Estimates for ideal, clean interfaces

Task: estimate the ML-estimated r2SCAN+rVV10 result for Pnma SrRuO3(100) on Fm-3m Ag(111).
Answer: work of interfacial separation 1.39 J/m²

Task: estimate the ML-estimated r2SCAN+rVV10 result for cubic Si (111) grown on rhombohedral CaCO3 (0001).
Answer: work of interfacial separation 1.06 J/m²

Q: What does ML-estimated r2SCAN+rVV10 give for B2 TiRe (100) grown on tetragonal CdSnAs2 (100) (remark: this method failed a lab check: work of separation)?
A: The work of interfacial separation is 3.11 J/m².

Q: What does ML-estimated r2SCAN+rVV10 give for P63/mmc Mg(0001) on Fm-3m LaN(100) (remark: this method failed a lab check: work of separation)?
A: The work of interfacial separation is 0.8 J/m².

Task: estimate the ML-estimated r2SCAN+rVV10 result for tetragonal Ba2SnO4 (001) grown on tetragonal Cu2CdGeSe4 (001).
Answer: work of interfacial separation 0.7 J/m²

Task: estimate the ML-estimated r2SCAN+rVV10 result for orthorhombic ScGe (010) grown on hcp Tl (0001).
Answer: work of interfacial separation 1.17 J/m²

Task: estimate the ML-estimated r2SCAN+rVV10 result for tetragonal TaMoN (001) grown on cubic TaIr3 (100).
Answer: work of interfacial separation 3.08 J/m²

Q: What does ML-estimated r2SCAN+rVV10 give for the Zr (0001)/tetragonal zirconia-type HfO2 (001) interface (remark: this method failed a lab check: a work of adhesion's change between two substrates)?
A: The work of separation (WoS) is 2.42 J/m².

Q: What does ML-estimated r2SCAN+rVV10 give for cubic Cu3VS4 (100) grown on rhombohedral KPrO2 (10-14)?
A: The work of interfacial separation is 1.08 J/m².

Task: estimate the ML-estimated r2SCAN+rVV10 result for Fd-3m LuRh2(110) on C2/c Ta6S(10-1).
Answer: work of interfacial separation 4.55 J/m²

Task: estimate the ML-estimated r2SCAN+rVV10 result for monoclinic HfTe3 (001) grown on monoclinic Pd7Se2 (001).
Answer: work of interfacial separation 1.14 J/m²

Q: What does ML-estimated r2SCAN+rVV10 give for TiO2 (112) (I41/amd) grown on rhombohedral Bi2Te3 (0001)?
A: The work of interfacial separation is 0.23 J/m².

Task: estimate the ML-estimated r2SCAN+rVV10 result for pyrite-type PdAs2 (111) grown on rhombohedral Fe2O3 (0001) (remark: this method failed a lab check: work of separation).
Answer: work of interfacial separation 1.46 J/m²

Task: estimate the ML-estimated r2SCAN+rVV10 result for tetragonal Ni2B (110) grown on cubic TiN (100).
Answer: work of interfacial separation 2.69 J/m²

Task: estimate the ML-estimated r2SCAN+rVV10 result for Pnnm RuSb2(110) on Fm-3m Na2S(110).
Answer: work of interfacial separation 0.58 J/m²

Task: estimate the ML-estimated r2SCAN+rVV10 result for trigonal Ni2In3 (01-11) grown on tetragonal Ti2N (110).
Answer: work of interfacial separation 3.11 J/m²